Crystal & Space group & Method & Resistivity at 300 K [μΩ cm] \\
\hline
Cs₂TlAu₃ & R3̄, rhombohedral & ML-r²SCAN & 93 \\
ErBe₁₃ & Fm3̄c, cubic & ML-r²SCAN & 13 \\
ZnMn₄S₈ & R3̄m, rhombohedral & ML-r²SCAN & 108 \\
α-titanium aluminium carbide 312 & - & ML-r²SCAN & 16 \\
Cu₈Ni₃Ag₉Ge₄ & Pmn2₁, orthorhombic & ML-r²SCAN & 13 \\
Sc18MnTc2Sb6 & P-62m & ML-r²SCAN & 140 \\
YScRh₂ & Fm3̄m, cubic & ML-r²SCAN & 6 \\
Ca₃Eu & Pm3̄m, cubic & ML-PBEsol & 29 \\